Surrogate-model predictions

At the surrogate r²SCAN+rVV10 level, SrNbO3(010) (Pnma) on top of Ca3WO6(001) (P21/c) (remark: this method failed a lab check: work of separation) shows an ideal work of separation of 2.92 J/m2.
According to surrogate r²SCAN+rVV10, V2AlC(0001) (P63/mmc) on top of CaGeN2(110) (I-42d) (remark: this method failed a lab check: work of separation) has an ideal work of separation of 2.99 J/m2.
According to surrogate r²SCAN+rVV10, P4132 Ta3Al2C(110) on P21/m NbSe3(001) has an ideal work of separation of 2.31 J/m2.
At the surrogate r²SCAN+rVV10 level, TaB(010) (Cmcm) on top of LaCd(110) (Pm-3m) shows an ideal work of separation of 3.39 J/m2.
According to surrogate r²SCAN+rVV10, Cu(110) (Fm-3m) on top of Sr3GeO(100) (Pnma) (remark: this method failed a lab check: work of separation) has an ideal work of separation of 1.46 J/m2.
According to surrogate r²SCAN+rVV10, Fm-3m Xe(111) on P-3m1 ZrS2(0001) has an ideal work of separation of 0.15 J/m2.
At the surrogate r²SCAN+rVV10 level, NiSi2(111) covered by Na(110) (remark: this method has passed no lab check, and failed one on pairs that react) shows an ideal work of separation of 1.46 J/m2.
According to surrogate r²SCAN+rVV10, NiSb(10-11) (P63/mmc) on top of MoS2(0001) (P63/mmc) (remark: this method failed a lab check: work of separation) has an ideal work of separation of 1.01 J/m2.
According to surrogate r²SCAN+rVV10, In(101) (I4/mmm) on top of Co(100) (Fm-3m) has an ideal work of separation of 2.57 J/m2.
At the surrogate r²SCAN+rVV10 level, BaZnO2(01-12) (P3121) on top of CuI(100) (F-43m) shows an ideal work of separation of 0.87 J/m2.
According to surrogate r²SCAN+rVV10, LiGa(111) (Fd-3m) on top of CuCl(100) (F-43m) (remark: this method failed a lab check: work of separation) has an ideal work of separation of 1.22 J/m2.
According to surrogate r²SCAN+rVV10, ZrGeTe4(010) (Cmc21) on top of SnO(001) (P4/nmm) has an ideal work of separation of 0.25 J/m2.
At the surrogate r²SCAN+rVV10 level, LaZn(100) (Pm-3m) on top of WB2(0001) (P63/mmc) shows an ideal work of separation of 3.62 J/m2.
According to surrogate r²SCAN+rVV10, Hf(10-11) (P63/mmc) on top of Si(111) (Fd-3m) (remark: this method failed a lab check: work of separation) has an ideal work of separation of 3.53 J/m2.
At the surrogate r²SCAN+rVV10 level, Fm-3m CoSi2(111) on Fm-3m Li2Se(111) (remark: this method failed a lab check: work of separation) shows an ideal work of separation of 0.54 J/m2.
At the surrogate r²SCAN+rVV10 level, YN(100) (Fm-3m) on top of MgNb2O6(010) (Pbcn) shows an ideal work of separation of 1.71 J/m2.